Rough figures, taken from calculations and perturbed at random

La at a Hf site beside C substituting for O in polar orthorhombic HfO2 was studied in approximate HSE06, where its fixed-charge binding energy for C_O(-1) + La_Hf(-1) → C_O–La_Hf(-2) equals -0.03 eV.